{"compound": "ReNaO2F4", "space_group": "#113", "method": "ML-r2SCAN+rVV10", "mean electron mass [m_e]": 25.7}
{"compound": "Te62Ti19Se19 glass", "method": "ML-r2SCAN with HSE06's shift", "remark": "a learned potential made the glass; this method failed a lab check", "estimated Tauc gap [eV]": 0.83}
{"compound": "Eu10As2P3Br5", "space_group": "P-4m2", "method": "ML-HSE06", "estimated band gap [eV]": 0.57}
{"compound": "Yb on GaN(0001)", "method": "ML-r2SCAN with HSE06 band edges", "remark": "this method failed a lab check", "electron barrier [eV]": 0.78}
{"compound": "Sr (111)–Ti-terminated Ti2GaC (0001) interface", "method": "ML-r2SCAN+rVV10", "remark": "this method failed a lab check", "work of separation [J/m²]": 1.97}
{"compound": "CeCaAs2", "space_group": "#166", "method": "ML-HSE06", "estimated band gap [eV]": 1.16}
{"compound": "Nb4BaO6", "space_group": "#123", "method": "ML-r²SCAN", "bulk modulus [GPa]": 206}
{"compound": "SiO2-Y2O3 glass (molar ratio 81.7:18.3)", "method": "ML-r2SCAN with HSE06's shift", "remark": "a learned potential made the glass; this method failed a lab check", "estimated Tauc gap [eV]": 6.54}
{"compound": "CaBi3S6", "space_group": "P21/m", "method": "ML-r2SCAN+rVV10", "plasma frequency [eV]": 1.16}
{"compound": "Pt4Ca2P3", "space_group": "#119", "method": "ML-r²SCAN", "estimated band gap [eV]": 0.00}
{"compound": "Zn2Ni3Ge", "space_group": "#164", "method": "ML-r²SCAN", "plasma frequency [eV]": 6.31}
{"compound": "In4Ni5Pb", "space_group": "#12", "method": "ML-r²SCAN", "energy of formation [eV/atom]": -0.09}
{"compound": "(10-12)-oriented Zr2S surface", "space_group": "#194", "method": "ML-r²SCAN", "surface energy [J/m2]": 1.67}
{"compound": "Dy4Ag5Si4O16F", "space_group": "#82", "system": "point defect Zr_Dy, in the growth that favours it most", "method": "ML-r2SCAN with HSE06 band edges", "remark": "further charges may be stable", "formation energy with Fermi level in mid gap [eV]": 1.40}
{"compound": "(130)-oriented RhFeCaB6 surface", "space_group": "#44", "method": "ML-r²SCAN", "work function [eV]": 4.15}
{"compound": "Mg12Ge3PI3N2", "space_group": "#43", "method": "ML-r2SCANh", "estimated band gap [eV]": 1.73}
{"compound": "Al0.3125Ga0.6875As0.75Sb0.25/GaAs1−xSbx (x = 0.5) heterojunction, pseudomorphic on ZnSe0.4375Te0.5625(001)", "method": "ML-HSE06 with spin–orbit coupling", "remark": "this method failed a lab check", "hole barrier from the first layer into the second [eV]": -0.24}
{"compound": "Re3As", "space_group": "C2/m", "method": "ML-r²SCAN", "bulk modulus [GPa]": 195}
{"compound": "Ba0.5Sr0.5Hf0.25Ge0.75O3/LaxBi1−xScO3 (x = 0.5) heterojunction, pseudomorphic on K0.5Ag0.5TaO3(001)", "method": "an ML model of a dielectric-dependent hybrid with spin–orbit coupling", "remark": "this method failed a lab check", "hole barrier from the first layer into the second [eV]": -1.10}
{"compound": "MgS/Al0.3125Ga0.6875As0.875P0.125 heterojunction, pseudomorphic on Al0.25Ga0.75As(001)", "method": "ML-HSE06 with spin–orbit coupling", "remark": "this method failed a lab check", "electron barrier from the first layer into the second [eV]": -0.18}
{"compound": "amorphous Al57B26Ge17 oxide", "method": "ML-r2SCAN+rVV10", "remark": "a learned potential made the glass", "formation energy [eV/atom]": -2.73}
{"compound": "TeS2", "space_group": "Ama2", "method": "ML-r²SCAN", "electronic permittivity by r2SCAN": 7.12}
{"compound": "Ca2Sc2Cu2SnSb3", "space_group": "I-42m", "method": "ML-r²SCAN", "plasma frequency [eV]": 2.56}
{"compound": "ML MoSSe (S side down) contacted by Zr (10-10)", "method": "ML-r2SCAN+rVV10 with HSE06 band edges", "remark": "this method failed a lab check", "electron barrier [eV]": 0.90}
{"compound": "F-43m ZnS(100) on P63mc AlN(10-10), fit 3", "method": "ML-r2SCAN+rVV10 with HSE06 band edges", "valence offset (film less substrate) [eV]": 0.80}
{"compound": "Ti6CuRhSe19", "space_group": "P2/m", "method": "ML-r2SCAN+rVV10", "plasma frequency [eV]": 1.75}
{"compound": "SiO2 with a CrFe overlayer", "method": "ML-r²SCAN", "remark": "a learned potential made the glass; this method failed a lab check", "effective work function [eV]": 4.13}
{"compound": "Fe3BiPdPt", "space_group": "P1", "method": "ML-r²SCAN", "bulk modulus [GPa]": 120}
{"compound": "CaLa2ZrO6", "space_group": "R3", "system": "Zr vacancy, in the growth that favours it most", "method": "ML-r2SCAN with HSE06 band edges", "remark": "further charges may be stable", "formation energy with Fermi level in mid gap [eV]": 1.52}
{"compound": "amorphous W92Zn8 oxide", "method": "ML-r2SCAN+rVV10", "remark": "a learned potential made the glass", "formation energy [eV/atom]": -2.20}
{"compound": "ZnBeSe2", "space_group": "#115", "system": "(Be_Zn + Zn_Be) defect complex, charge: 0", "method": "ML-r2SCAN+rVV10", "energy to exchange two nearby atoms [eV]": -0.05}
{"compound": "LiZnN (110) [F-43m] on a RbLuS2 (10-14) [R-3m] substrate", "method": "ML-r2SCAN+rVV10 with HSE06 band edges", "valence offset (film less substrate) [eV]": 0.90}